ML estimates for materials that may not exist (not calculations).

At the ML-r2SCAN level, La5In6Co4Ir5Rh5 (P4/nmm) shows an imaginary part of the interband dielectric function at 1 eV of 37.7.
According to ML-r2SCAN, Ta2Al4W5 (P-1) has an imaginary part of the interband dielectric function at 1 eV of 34.9.
According to ML-r2SCAN, S2Ir3GaSn4 (P-4m2) has an imaginary part of the interband dielectric function at 1 eV of 18.0.
At the ML-r2SCAN level, Co3Fe3GeAs2 (P-62m) shows an imaginary part of the interband dielectric function at 1 eV of 35.2.
According to ML-r2SCAN, Ba4Sr6DyMn2 (R3m) has an imaginary part of the interband dielectric function at 1 eV of 26.0.
At the ML-r2SCAN level, V2Cr3BiAu21 (P3) shows an imaginary part of the interband dielectric function at 1 eV of 48.7.
At the ML-r2SCAN level, Hf4PtInC2 (P-6m2) shows an imaginary part of the interband dielectric function at 1 eV of 30.3.
According to ML-r2SCAN, Ti3LaN (C2/m) has an imaginary part of the interband dielectric function at 1 eV of 37.9.